Estimates, from a fitted model

Columns: ML-estimated band gap [electron-volts]; ML-estimated volume per atom [Å^3]; ML-estimated bulk modulus [GPa]
Cd3Ga4Fe2Te3Se17: 1.6 26.5 32
MgCd4Se5: 2.2 27.6 52
PbY2Te2S2: 1.2 28.3 49
La0.8Ti1.2O2.28N0.66: 1.3 12.42 160
HgSrGeO3 [C2/m, No. 12]: 3.0 16.99 65
Y4Ge(SO)4: 2.7 17.16 110
Ca3S4: 2.7 23.1 54
Cs6NdGa3Se13: 2.0 34.5 17
Lu0.28Gd0.72VO4: 3.6 13.55 130
LiHgSe0.75Te0.25Br: 2.3 26.7 24
Ir2ZnSe4: 1.1 20.2 100
Cu2.03Zn1.04Ge0.66Si0.31Te3.7Se0.3 [I-4]: 0.9 26.1 54
HfCd2As4 [I4/mmm, No. 139]: 0.62 22.6 66
La3PS5Cl2: 3.2 24.8 49
SbSiS0.3Se0.7: 1.4 26.7 25
SrBr0.04Cl1.96: 7.4 28.2 35
KVSe3: 0.9 26.5 20
Mg0.01Cd0.99Se: 1.8 28.0 52
K7BaGd2B15O30: 5.1 13.88 42
Co4LiNb3O12: 2.3 10.81 150
CdNiSnO4: 2.5 12.00 170
Na3Ga0.75Al0.25P2: 1.7 22.6 32
NbSe5: 0.9 25.3 21
Mg0.9Co0.1SeO5H2: 4.0 10.54 50
NiTe0.06S0.94: 0.24 14.29 110
Ba0.16Sr1.84B2O5 [P21/c, No. 14]: 6.0 13.43 73
NaScS2O6: 5.7 13.82 40
H2Te: 3.2 20.9 8
ErAgZrS4: 1.8 22.7 74
ReSbS: 0.9 19.23 100
Re0.3Ti0.7S2: 0.44 18.69 51
InAg(TeO4)2: 2.5 13.14 120